amorphous silicon strontium oxynitride (Si0.75Sr0.25O0.554N0.797); ML-r2SCAN (remark: a learned potential made the glass); εs: 9.4